Learned estimates of DFT results (not first-principles results)

ML-PBEsol run on LuZr₁₂AlPb₂O₉ (P-3m1, no. 164) finished: predicted bandgap energy = 0.00 eV
ML-r²SCAN+rVV10 run on Ga₄SbAsP₂ (Pmn2₁, no. 31) finished: predicted bandgap energy = 1.07 eV